{"compound": "NiTe2/1L-ZrSe3", "method": "ML-r²SCAN+rVV10", "unrelaxed work of separation [J/m²]": 0.35}
{"compound": "Ag(111)/1L-InSe", "method": "ML-r²SCAN+rVV10", "unrelaxed work of separation [J/m²]": 0.59}
{"compound": "TiTe2/1L-InSe", "method": "ML-r²SCAN+rVV10", "unrelaxed work of separation [J/m²]": 0.25}
{"compound": "Mo(111)/1L-WSi2N4", "method": "ML-r²SCAN+rVV10", "unrelaxed work of separation [J/m²]": 0.47}
{"compound": "monolayer PtS2 on ZrTe2", "method": "ML-r²SCAN+rVV10", "unrelaxed work of separation [J/m²]": 0.25}
{"compound": "Zn(10-10)/1L-ZrSe2", "method": "ML-r²SCAN+rVV10", "unrelaxed work of separation [J/m²]": 0.49}
{"compound": "AuAl2(111)/1L-SnSe", "method": "ML-r²SCAN+rVV10", "unrelaxed work of separation [J/m²]": 1.16}
{"compound": "PdTe2/1L-GaS", "method": "ML-r²SCAN+rVV10", "unrelaxed work of separation [J/m²]": 0.22}